ML estimates for known or invented materials (not calculations):

1. Sr2ZrNi2Mo2O12 [P1]: ML-r²SCAN+U distance to the next conduction band of its spin 0.04 eV
2. Ce3Si2Se8I [C2/c]: ML-DFT-r2SCAN distance to the next conduction band of its spin 0.00 eV
3. USiSe2S5 [Pnma]: ML-r²SCAN+rVV10 distance to the next conduction band of its spin 0.00 eV
4. nickel(II) molybdate (NiMoO4) [P21/c]: ML-r²SCAN+U distance to the next conduction band of its spin 0.00 eV
5. Ba2MnLa6O12 [R-3]: ML-r²SCAN+U distance to the next conduction band of its spin 0.26 eV
6. TiRuNO7 [P-421c]: ML-r²SCAN+rVV10 distance to the next conduction band of its spin 0.02 eV
7. Ra2MoIrO6 [C2/m]: ML-DFT-r2SCAN distance to the next conduction band of its spin 0.20 eV
8. BaSr2Ni3S12 [Cm]: ML-DFT-r2SCAN distance to the next conduction band of its spin 0.06 eV
9. Na2Li2RuO4 [C2/m]: ML-DFT-r2SCAN distance to the next conduction band of its spin 0.08 eV
10. Rb3Mg2USe6 [C2/m]: ML-r²SCAN+rVV10 distance to the next conduction band of its spin 0.01 eV
11. Rb2CaNp3I3O6 [C2/c]: ML-DFT-r2SCAN distance to the next conduction band of its spin 0.02 eV
12. CaCuV4O12 [C2/c]: ML-DFT-r2SCAN distance to the next conduction band of its spin 0.20 eV
13. C26H38N4CuV4 [P-1]: ML-r²SCAN+rVV10 distance to the next conduction band of its spin 0.34 eV
14. CuF5 [P1]: ML-r²SCAN+rVV10 distance to the next conduction band of its spin 0.19 eV
15. Ba3Ti2FeO8 [P-3m1]: ML-r²SCAN+U distance to the next conduction band of its spin 0.05 eV
16. Cu2MgMn3O8 [P4332]: ML-r²SCAN+U distance to the next conduction band of its spin 0.04 eV
17. SnMnAu2O6 [C2/c]: ML-r²SCAN+U distance to the next conduction band of its spin 0.10 eV
18. YFeCr2F8 [P-1]: ML-r²SCAN+U distance to the next conduction band of its spin 0.32 eV
19. KCoZnH6 [P312]: ML-DFT-r2SCAN distance to the next conduction band of its spin 0.59 eV
20. Na2Ba6Ir2Ti2O17 [P63/mmc]: ML-DFT-r2SCAN distance to the next conduction band of its spin 0.01 eV
21. CsOs(NLi3)6(ClO4)2Cl2 [R-3]: ML-r²SCAN+rVV10 distance to the next conduction band of its spin 0.78 eV
22. TlMnF7 [P21/m]: ML-r²SCAN+U distance to the next conduction band of its spin 0.10 eV
23. Ca4GeMn3O12 [P-1]: ML-r²SCAN+U distance to the next conduction band of its spin 0.24 eV
24. Zn2Mn2O7 [C2/m]: ML-r²SCAN+U distance to the next conduction band of its spin 0.18 eV
25. Eu2SI2 [R-3m]: ML-r²SCAN+rVV10 distance to the next conduction band of its spin 0.81 eV
26. Ba3MnNpO6 [P21/c]: ML-r²SCAN+rVV10 distance to the next conduction band of its spin 0.01 eV
27. MgFe6Hg2O9 [Pnma]: ML-r²SCAN+U distance to the next conduction band of its spin 0.21 eV
28. Sr2Zn3Co6SnF24 [P-1]: ML-r²SCAN+U distance to the next conduction band of its spin 0.04 eV
29. InTiMoO6 [P42nm]: ML-r²SCAN+U distance to the next conduction band of its spin 0.01 eV
30. BaNaCaCrH8 [R3]: ML-DFT-r2SCAN distance to the next conduction band of its spin 0.29 eV
31. C12H24Cl2N4NiO18Sr2 [P-1]: ML-r²SCAN+U+rVV10 distance to the next conduction band of its spin 0.08 eV
32. RbMgPuCl6 [P-31c]: ML-r²SCAN+U+rVV10 distance to the next conduction band of its spin 0.01 eV